Properties predicted by machine learning for known or invented materials (not first-principles results):

formula	symmetry	method	result
Ca$_{3}$Y$_{2}$Sb$_{4}$	P2$_{1}$2$_{1}$2$_{1}$	ML-r²SCAN	volume 30 Å³/atom
BiSiF$_{7}$	P2$_{1}$	ML-r2SCAN shifted to the HSE06 gap	Abbe number 60